Estimates for ideal, clean interfaces

With ML-estimated r2SCAN+rVV10, we obtain for R$\bar{3}$c Ga$_{2}$O$_{3}$(10$\bar{1}$1) deposited on Pnma Ca$_{2}$Ge(001) a work of separation of 2.11 J/m².
Calculations on Fm$\bar{3}$m NaCl(100) deposited on Cmc2$_{1}$ Rb$_{2}$Se$_{3}$(110) with ML-estimated r2SCAN+rVV10 yield a work of separation of 0.2 J/m².
Calculations on R$\bar{3}$c Ti$_{2}$O$_{3}$(0001) deposited on Im$\bar{3}$m W(111) with ML-estimated r2SCAN+rVV10 yield a work of separation of 2.83 J/m².
Calculations on Fd-3m LuIr2(111) on P63/mmc BaAgP(0001) with ML-estimated r2SCAN+rVV10 (remark: this method failed a lab check: work of separation) yield a work of separation of 1.26 J/m².
Calculations on R$\bar{3}$m LiPb(11$\bar{2}$0) deposited on R$\bar{3}$c Ni$_{3}$C(01$\bar{1}$2) with ML-estimated r2SCAN+rVV10 yield a work of separation of 2.44 J/m².
With ML-estimated r2SCAN+rVV10, we obtain for Im-3m Ta(110) on I-42d CdGeAs2(110) (remark: this method failed a lab check: work of separation) a work of separation of 2.98 J/m².
Calculations on P63/mmc Li3P(10-10) on F-43m GaSb(111)B with ML-estimated r2SCAN+rVV10 yield a work of separation of 0.98 J/m².
Calculations on P4/mmm TiAlN$_{2}$(001) [rock salt (100)] deposited on F$\bar{4}$3m GaP(110) with ML-estimated r2SCAN+rVV10 (remark: this method failed a lab check: work of separation) yield a work of separation of 1.27 J/m².
Calculations on the Pt(001)/CoSi$_{2}$(111) (fluorite structure) interface with ML-estimated r2SCAN+rVV10 (remark: this method has passed no lab check, and failed one on pairs that react) yield a work of separation of 4.58 J/m².
Calculations on Fd-3m ZrW2(110) on P63/mmc Tb(0001) with ML-estimated r2SCAN+rVV10 yield a work of separation of 3.79 J/m².
Calculations on Pbca ZnSb(100) deposited on Fm$\bar{3}$m KF(100) with ML-estimated r2SCAN+rVV10 yield a work of separation of 0.15 J/m².
With ML-estimated r2SCAN+rVV10, we obtain for Cmcm ScGe(010) deposited on Cmcm YGe$_{3}$(010) a work of separation of 2.63 J/m².
Calculations on Pna2$_{1}$ BiInO$_{3}$(100) deposited on Fd$\bar{3}$m Mg$_{2}$GeO$_{4}$(110) with ML-estimated r2SCAN+rVV10 yield a work of separation of 2.83 J/m².
Calculations on F-43m BAs(111)A on Pbam Pb3O4(110) with ML-estimated r2SCAN+rVV10 yield a work of separation of 1.69 J/m².
With ML-estimated r2SCAN+rVV10, we obtain for Fm$\bar{3}$m NbN(100) deposited on P6/mmm LaGa$_{2}$(0001) a work of separation of 1.8 J/m².
Calculations on Pd(001) on WB(110) (α-MoB structure) with ML-estimated r2SCAN+rVV10 (remark: this method has passed no lab check, and failed one on pairs that react) yield a work of separation of 4.14 J/m².
With ML-estimated r2SCAN+rVV10, we obtain for Im-3m W(100) on C2/m TaSb2(20-1) a work of separation of 3.11 J/m².
With ML-estimated r2SCAN+rVV10, we obtain for Im$\bar{3}$m V(100) deposited on Im$\bar{3}$m Cr(111) a work of separation of 4.09 J/m².
Calculations on Pm$\bar{3}$n V$_{3}$Si(100) deposited on P$\bar{3}$m1 La$_{2}$O$_{3}$(0001) with ML-estimated r2SCAN+rVV10 (remark: this method failed a lab check: work of separation) yield a work of separation of 1.94 J/m².
With ML-estimated r2SCAN+rVV10, we obtain for I4/mcm Zr$_{2}$Si(001) deposited on I4/mmm Ca$_{4}$Bi$_{2}$O(001) (remark: this method failed a lab check: work of separation) a work of separation of 1.51 J/m².
With ML-estimated r2SCAN+rVV10, we obtain for Cmcm ZrSi$_{2}$(001) deposited on I4/mmm K$_{2}$HgO$_{2}$(001) (remark: this method failed a lab check: work of separation) a work of separation of 0.45 J/m².
With ML-estimated r2SCAN+rVV10, we obtain for Ce(111) on Al-ended Nb2AlC(0001) (211 MAX structure) (remark: this method has passed no lab check, and failed one on pairs that react) a work of separation of 2.79 J/m².
Calculations on P4$_{2}$/mnm CrO$_{2}$(100) deposited on I4$_{1}$/amd Sn(101) with ML-estimated r2SCAN+rVV10 yield a work of separation of 1.15 J/m².
With ML-estimated r2SCAN+rVV10, we obtain for P6$_{3}$/mmc Hf(0001) deposited on R$\bar{3}$ MgPSe$_{3}$(0001) (remark: this method failed a lab check: work of separation) a work of separation of 3.39 J/m².
With ML-estimated r2SCAN+rVV10, we obtain for Pnma Ir$_{2}$Si(100) deposited on Im$\bar{3}$m W(110) a work of separation of 5.49 J/m².
Calculations on P$\bar{4}$m2 CdZnTe$_{2}$(001) [zincblende (100)] deposited on Fm$\bar{3}$m SnF$_{3}$(100) with ML-estimated r2SCAN+rVV10 yield a work of separation of 0.46 J/m².
With ML-estimated r2SCAN+rVV10, we obtain for Fm$\bar{3}$m Au(100) deposited on P$\bar{4}$m2 Ga$_{2}$AsP(001) [zincblende (100)] (remark: this method failed a lab check: work of separation) a work of separation of 1.51 J/m².
With ML-estimated r2SCAN+rVV10, we obtain for Fm$\bar{3}$m Ag(111) deposited on Pm$\bar{3}$m ScPd$_{3}$(100) a work of separation of 2.75 J/m².
With ML-estimated r2SCAN+rVV10, we obtain for P6$_{3}$/mmc K$_{3}$Bi(10$\bar{1}$0) deposited on P6$_{3}$/mmc MoS$_{2}$(0001) a work of separation of 0.35 J/m².
With ML-estimated r2SCAN+rVV10, we obtain for Pm$\bar{3}$m ScPd$_{3}$(100) deposited on P$\bar{4}$2$_{1}$c Pd$_{4}$S(110) a work of separation of 3.99 J/m².
With ML-estimated r2SCAN+rVV10, we obtain for the La(111)/SrO(110) (rock salt structure) interface (remark: this method failed a lab check: a work of adhesion's change between two substrates) a work of separation of 1.63 J/m².
Calculations on I4/mcm Ta$_{2}$Ni(101) deposited on Pna2$_{1}$ MgSiN$_{2}$(100) with ML-estimated r2SCAN+rVV10 (remark: this method failed a lab check: work of separation) yield a work of separation of 2.94 J/m².